| Formula | Symmetry | Functional | Energy offset between the first and second valence bands [eV] |
|---|---|---|---|
| trigonal RbTl₃Br₈ | P3̄m1 | ML-r2SCAN+rVV10 | 0.01 |
| monoclinic PbSe₂ | C2/m | ML-r2SCAN+rVV10 | 0.25 |
| RbGaH3 | P-62m | ML-r²SCAN | 0.78 |
| tetragonal RbNaTl₂Cl₈ | I4̄ | ML-r2SCAN+rVV10 | 0.00 |
| Ba2IBrF2 | P4mm | ML-r2SCAN+rVV10 | 0.00 |
| orthorhombic KF·2H₂O | Pmc2₁ | ML-r2SCAN+rVV10 | 0.00 |
| C16H15FN2O4 | P-1 | ML-r2SCAN+rVV10 | 0.05 |
| monoclinic Nb₅AgPt₂S₄O₂₃ | P2/c | ML-r²SCAN | 0.00 |
| C4H6N11NaO2 | C2/c | ML-r2SCAN+rVV10 | 0.00 |
| orthorhombic La₃GdTa₄Se₁₂O₄ | Pnc2 | ML-r²SCAN | 0.02 |
| Ca6Mg5Al12Se8S21 | P212121 | ML-r²SCAN | 0.00 |
| trigonal SnAsPS₄ | P31m | ML-r2SCAN+rVV10 | 0.36 |
| C15H15F2PO3 | P-1 | ML-r2SCAN+rVV10 | 0.03 |
| orthorhombic SrZn₂MoN₄ | Pnma | ML-r²SCAN | 0.00 |
| TlSr2LaO5 | Ima2 | ML-r²SCAN | 0.18 |
| triclinic Lu₃SnHgSbO₁₀ | P1̄ | ML-r²SCAN | 0.08 |
| triclinic Ge₃₄H₃₂P₂S₂ | P1̄ | ML-r2SCAN+rVV10 | 0.08 |
| orthorhombic Cs₃AlO₃ | Cmcm | ML-r2SCAN+rVV10 | 0.00 |
| orthorhombic CuHgClO | Pmma | ML-r2SCAN+rVV10 | 0.01 |
| monoclinic V₁₂H₁₄Cl₂O₄ | C2/c | ML-r2SCAN+rVV10 | 0.00 |
| monoclinic CaBiTe₂I | C2/m | ML-r2SCAN+rVV10 | 0.14 |
| cubic RbSnHgBi | F4̄3m | ML-r2SCAN+rVV10 | 0.50 |
| rhombohedral Cs₂Sn(IO₃)₆ | R3̄ | ML-r²SCAN | 0.00 |
| orthorhombic MgZn₂Te₃ | Imm2 | ML-r²SCAN | 0.00 |
| monoclinic Ra₃WO₆ | C2/m | ML-r²SCAN | 0.03 |
| C7H13N3 | Pm | ML-r2SCAN+rVV10 | 0.06 |
| monoclinic KNa₅Sc₂Si₆O₁₈ | C2/m | ML-r²SCAN | 0.00 |
| rhombohedral RbScB₂Br₆ | R3̄ | ML-r2SCAN+rVV10 | 0.00 |
| triclinic C₇H₉Cl₂O₄V | P1̄ | ML-r2SCAN+rVV10 | 0.02 |
| hexagonal BaCuO₃ | P6₃/mmc | ML-r2SCAN+U | 0.01 |
| monoclinic PdICl | P2₁/c | ML-r2SCAN+rVV10 | 0.00 |
| trigonal AcMgIO₆ | P312 | ML-r²SCAN | 0.01 |